Estimated by a model fitted to DFT

We ran estimated r2SCAN+rVV10 on Cs₂ZrCl₆(110) on top of LuNiSb(110) and found that its work of separation is 0.8 J/m^2.